A machine-learned model estimated all of the following values to approximate the stated functional; they are not calculations or measurements. Some random noise has been added.

Next is an interstitial Cr atom added to a vacant site bordered by four Ge in substitutional positions in Si (Fd-3m) (remark: all defects neutral), where ML-predicted HSE06 puts the interstitial-to-cluster binding energy at about 2.94 eV.
With ML-predicted r2SCAN+rVV10, the relaxed adhesion energy (work per area to split the interface, minimized over which surface keeps the impurity) for the Cu3Au(111)/TiO2(110) (rutile structure) junction incorporating Cl at a dose of 2.1e14 cm^-2 (remark: this method failed a lab check: a work of adhesion's change between two substrates) is 0.79 J/m².
ML-predicted HSE06 puts the binding energy for the first-neighbour pair formed by Al on a host lattice site and an extra W atom between lattice sites in germanium (remark: all defects neutral) at about 1.6 eV.
Estimated pairing energy (isolated neutral defects minus neutral pair, positive if bound) for the Se_N substitutional defect in the first coordination shell of Ge occupying one Al site in wurtzite AlN (ML-predicted HSE06): about 0.6 eV.
Within ML-predicted HSE06, the association energy (energy released on pairing, with all species neutral) for one Ru atom in an interstitial position directly beside the Ru-on-Ge substitution in germanium comes to 1.4 eV.
The value we adopt for the ML-predicted r2SCAN+rVV10 work of separation (relaxed, with the impurity staying on whichever surface gives the lower energy) of the NiAl(110)/Y-ended YB2(0001) (aluminium diboride structure) boundary decorated with S at an areal density of 10.6 nm^-2 (remark: this method has passed no lab check, and failed one on pairs that react) is 2.21 J/m2.
Estimated relaxed work of adhesion for an overlayer of Nb(110) on SrO-ended cubic perovskite-type SrTiO3(001) with S impurities at 6.6e14 cm⁻² at the buried interface (remark: not checked against measurements) (ML-predicted r2SCAN): 0.5 J/m2.
When Bi(0001) on VC(001) (rock salt structure) with an amount of H equivalent to 1.83 ML between them (remark: not checked against measurements) is treated with ML-predicted r2SCAN, the relaxed separation work is 0.2 J/m².
In the case of an interstitial Au atom where Sc5Si3 (Mn5Si3 type) meets SiGe(001) (remark: an idealized interface), the segregation energy per atom (most stable interface position minus a position inside the semiconductor) from ML-predicted r2SCAN is about -3.7 eV.
The ML-predicted HSE06 number for the neutral-pair binding energy of Zr substituting for W and the C interstitial side by side in bulk 2H-WS2 is 0.84 eV.
The ML-predicted HSE06 data give the complex binding energy (sum of the two neutral formation energies minus that of the neutral pair) for Co occupying one Ge site directly beside interstitial N in SiGe (F-43m) as 1.55 eV.
